Machine-learning estimates, not calculations

[ML-predicted HSE06] ferroelectric orthorhombic HfO2, substitutional Zr on the Hf site immediately neighbouring the As-on-O substitution (remark: shallow levels aren't counted): E(+1/-1) − E_VBM = 2.5 eV